Surrogate-model predictions

| Formula | Space group | System | Method | Migration barrier [eV] |
|---|---|---|---|---|
| SiC | P6_3mc, no. 186 | interstitial P diffusion, 4H, q=+5 | ML-HSE06 | 2.72 |